* tetragonal AsP3Rh7 (I4/mmm): ML-r2SCAN formation energy -0.68 eV/atom